Surrogate-model predictions for known or invented materials:

Compound	Symmetry	Functional	Hole mass [m₀]
Na3GaAs2	Ibam	ML-r2SCAN+rVV10	0.97
CdSc2S4	Fd-3m	ML-r²SCAN	0.87
CaGeAs2	I-42d	ML-r2SCAN+rVV10	0.296
Y4Te3Se3	P21/c	ML-r2SCAN+rVV10	0.51
GaH3	C2/c	ML-r2SCAN+U	1.33
C5H4O3N2	Cmc2_1	ML-r2SCAN+rVV10	5.9
K2ZrI4Cl2	C2/m	ML-r2SCAN+rVV10	0.95
YPdSbO6	P312	ML-r²SCAN	3.6